This document contains no calculations or measurements, only machine-learned estimates of what each named method would give. Some random noise has been added.

For the separation energy per unit area (after relaxation, impurity kept on the side that minimizes the energy) for Pb(001) on WSi$_2$(110) with a sheet density of 7.8e14 F atoms per cm² where the two meet (remark: not checked against measurements), the ML-predicted r2SCAN value is 0.6 J/m2.
If ML-predicted HSE06 is used for the vacancy-dopant cluster Se3BV in silicon-I, the resulting total binding energy (fully separated minus clustered, neutral charge states throughout) is 8.9 eV.
What does ML-predicted r2SCAN give for the interfacial segregation energy of an extra F atom between lattice sites at an interface site in the Sc$_5$Sn$_3$ (relaxed from COD 8104090)/Si(100) stack (remark: an idealized interface)? -3.0 eV.
Property: relaxed adhesion energy (work per area to split the interface, minimized over which surface keeps the impurity); system: TiN(001) in contact with C49-type TiSi$_2$(111) across an interface containing 0.21 ML of H (remark: this method has passed no lab check, and failed one on pairs that react); ML-predicted r2SCAN+rVV10 value: 1.0 J/m2.
According to ML-predicted HSE06, the pairing energy for neutral pair from neutral constituents (> 0 is attractive) for the Al-Al pair (Al_{i}–Al_{i}) in h-BN (P63/mmc, #194) equals about 2.6 eV.
For the Mo_i defect trapped by a dopant-vacancy complex of composition Sb4V in diamond-cubic Ge (Fd3̄m), ML-predicted HSE06 gives the interstitial binding energy (relative to the existing neutral cluster and a distant neutral interstitial, positive if bound) as 1.3 eV.
For a system consisting of the Pd(111)-on-Nb$_2$O$_5$(111) interface carrying B impurities at 8.9e14 cm⁻² (remark: not checked against measurements), the ML-predicted r2SCAN relaxed separation work (lower of the values for leaving the impurity on the film or on the substrate) is 1.3 J/m2.
ML-predicted HSE06 neutral-interstitial binding energy for an interstitial W atom added to a monovacancy with one N substituted in its first shell in diamond cubic Si: 3.62 eV.
Our ML-predicted HSE06 estimate of the binding energy for neutral pair from neutral constituents (energy cost of separating the pair) for the complex formed by substitutional Zn on the Si site and substitutional Pt on the Si site in ZrSiO4 (I4_1/amd) is 1.9 eV.
